Surrogate-model predictions

{"formula": "P4₂/mnm CrO₂ (101) deposited on Fm-3m Co (100)", "xc": "ML-r2SCAN+rVV10", "work of separation [J/m²]": 2.69}
{"formula": "P4/mmm SrNb₄O₆ (001) deposited on Pm-3m ThRh₃ (110)", "xc": "ML-r2SCAN+rVV10", "work of separation [J/m²]": 2.19}
{"formula": "R32 Ni₃S₂ (10-11) deposited on Cmcm HfSi₂ (001)", "xc": "ML-r2SCAN+rVV10", "work of separation [J/m²]": 2.02}
{"formula": "Pm-3m HoTl (100) deposited on I-42m Cu₂CdGeSe₄ (001)", "xc": "ML-r2SCAN+rVV10", "remark": "this method failed a lab check: work of separation", "work of separation [J/m²]": 2.89}
{"formula": "Pm-3m LiTl(110) on Fm-3m Al(110)", "xc": "ML-r2SCAN+rVV10", "work of separation [J/m²]": 1.33}
{"formula": "P4/nmm ThOS (001) deposited on I-42d AgAlS₂ (101)", "xc": "ML-r2SCAN+rVV10", "work of separation [J/m²]": 0.6}
{"formula": "P-3m1 CaZn2P2(0001) on R3m InSe(0001)", "xc": "ML-r2SCAN+rVV10", "work of separation [J/m²]": 0.46}
{"formula": "P6₃/mcm Ti₅Si₃ (0001) deposited on Cmcm ZrSi (001)", "xc": "ML-r2SCAN+rVV10", "work of separation [J/m²]": 2.87}
{"formula": "Pm-3m YPd₃ (110) deposited on P6₂22 NbSi₂ (10-10)", "xc": "ML-r2SCAN+rVV10", "work of separation [J/m²]": 3.77}
{"formula": "Pnnm Pd₂B (010) deposited on P6₃/mmc Ru₂B₃ (10-10)", "xc": "ML-r2SCAN+rVV10", "work of separation [J/m²]": 3.33}
{"formula": "P6₃/mmc Co (0001) deposited on Pm-3m ScRh₃ (111)", "xc": "ML-r2SCAN+rVV10", "work of separation [J/m²]": 4.06}
{"formula": "Fm-3m InTe (111) deposited on P6₃/mmc Ti₂InN (0001)", "xc": "ML-r2SCAN+rVV10", "work of separation [J/m²]": 2.6}
{"formula": "P6₃mc InN (10-10) deposited on Pmc2₁ InGaN₂ (100) [wurtzite (11-20)]", "xc": "ML-r2SCAN+rVV10", "work of separation [J/m²]": 1.79}
{"formula": "Pm-3m ZrIr₃ (111) deposited on P4mm BaTiO₃ (100)", "xc": "ML-r2SCAN+rVV10", "remark": "this method failed a lab check: work of separation", "work of separation [J/m²]": 2}
{"formula": "Cmcm HfGe₂ (010) deposited on I4₁/amd Mo₂N (001)", "xc": "ML-r2SCAN+rVV10", "work of separation [J/m²]": 3.07}
{"formula": "Pmn2₁ WTe₂ (001) deposited on Pbcn W₂C (101)", "xc": "ML-r2SCAN+rVV10", "work of separation [J/m²]": 1.83}
{"formula": "P6/mmm ThNi₂ (10-10) deposited on P4₂/mnm IrO₂ (100)", "xc": "ML-r2SCAN+rVV10", "work of separation [J/m²]": 4.56}
{"formula": "Ta₂O₅ (100) (B-type pentoxide structure) covered by CoAl (110)", "xc": "ML-r2SCAN+rVV10", "remark": "this method failed a lab check: a work of adhesion's change between two substrates", "work of separation [J/m²]": 1.24}
{"formula": "P6₃/mmc Tm (10-10) deposited on Pm-3m NbIr₃ (100)", "xc": "ML-r2SCAN+rVV10", "work of separation [J/m²]": 4.96}
{"formula": "P6₃/mmc Tc (0001) deposited on F-43m ZnTe (111)B", "xc": "ML-r2SCAN+rVV10", "remark": "this method failed a lab check: work of separation", "work of separation [J/m²]": 2.05}
{"formula": "Pa-3 CuS₂ (100) deposited on I4/mmm Pt₂Si (100)", "xc": "ML-r2SCAN+rVV10", "work of separation [J/m²]": 1.38}
{"formula": "P4/mcc TaTe4(110) on P21/m HfSe3(001)", "xc": "ML-r2SCAN+rVV10", "remark": "this method failed a lab check: work of separation", "work of separation [J/m²]": 0.25}
{"formula": "Fm-3m Co₂MnAl (111) deposited on Fm-3m K₂PdCl₆ (111)", "xc": "ML-r2SCAN+rVV10", "remark": "this method failed a lab check: work of separation", "work of separation [J/m²]": 2.09}
{"formula": "P4/mcc NbTe₄ (110) deposited on Pnma Co₂Si (100)", "xc": "ML-r2SCAN+rVV10", "work of separation [J/m²]": 2.34}